ML-r2SCAN+rVV10 shifted to the HSE06 gap gives trigonal La2H2Br3Cl (P3m1) a lowest photon energy with direct absorption coefficient α_dir ≥ 10 μm⁻¹ of 5.18 eV.
ML-r2SCAN+rVV10 shifted to the HSE06 gap gives orthorhombic UBi2In3S6 (Pnma) a lowest photon energy with direct absorption coefficient α_dir ≥ 10 μm⁻¹ of 1.87 eV.
ML-r2SCAN+rVV10 shifted to the HSE06 gap gives monoclinic Si14H18I4MoN2 (C2/m) a lowest photon energy with direct absorption coefficient α_dir ≥ 10 μm⁻¹ of 2.47 eV.
ML-r2SCAN+rVV10 shifted to the HSE06 gap gives triclinic Zr2Hf6Te3SeS12 (P-1) a lowest photon energy with direct absorption coefficient α_dir ≥ 10 μm⁻¹ of 1.97 eV.
ML-r2SCAN+rVV10 shifted to the HSE06 gap predicts that hexagonal Ba4OBr6 (P63mc) has a lowest photon energy with direct absorption coefficient α_dir ≥ 10 μm⁻¹ of 6.23 eV.
ML-r2SCAN shifted to the HSE06 gap gives trigonal Nb2Ba4O9 (P-3m1) a lowest photon energy with direct absorption coefficient α_dir ≥ 10 μm⁻¹ of 5.32 eV.
ML-r2SCAN shifted to the HSE06 gap gives trigonal Na3Ge5SbO14 (P321) a lowest photon energy with direct absorption coefficient α_dir ≥ 10 μm⁻¹ of 5.92 eV.
ML-r2SCAN shifted to the HSE06 gap gives Bi2SnO5 (C2/c) a lowest photon energy with direct absorption coefficient α_dir ≥ 10 μm⁻¹ of 4.05 eV.
ML-r2SCAN+rVV10 shifted to the HSE06 gap gives hexagonal BaSHI (P63mc) a lowest photon energy with direct absorption coefficient α_dir ≥ 10 μm⁻¹ of 5.31 eV.
ML-r2SCAN shifted to the HSE06 gap gives monoclinic ZnCu2SiSe2S2 (Pc) a lowest photon energy with direct absorption coefficient α_dir ≥ 10 μm⁻¹ of 3.32 eV.
ML-r2SCAN shifted to the HSE06 gap gives tetragonal ZnCdSr2S4 (I-42m) a lowest photon energy with direct absorption coefficient α_dir ≥ 10 μm⁻¹ of 4.03 eV.
ML-r2SCAN shifted to the HSE06 gap gives rhombohedral InYB2O6 (R-3) a lowest photon energy with direct absorption coefficient α_dir ≥ 10 μm⁻¹ of 6.93 eV.
ML-r2SCAN+U shifted to the HSE06 gap gives triclinic InAuMn2Te2O12 (P-1) a lowest photon energy with direct absorption coefficient α_dir ≥ 10 μm⁻¹ of 3.02 eV.
ML-r2SCAN shifted to the HSE06 gap predicts that NaTlNiH6 (P42nm) has a lowest photon energy with direct absorption coefficient α_dir ≥ 10 μm⁻¹ of 2.34 eV.
ML-r2SCAN shifted to the HSE06 gap gives K4Pu3BeSnO13 (P-3) a lowest photon energy with direct absorption coefficient α_dir ≥ 10 μm⁻¹ of 2.57 eV.
ML-r2SCAN shifted to the HSE06 gap predicts that monoclinic Bi2Ba5F12 (C2/m) has a lowest photon energy with direct absorption coefficient α_dir ≥ 10 μm⁻¹ of 2.00 eV.